Estimates for ideal, clean interfaces

Formula  Method  Work of separation per unit area [J m-2]
cubic ZrN (100) deposited on orthorhombic Cu$_3$Al (001)  ML-predicted r2SCAN+rVV10  2.11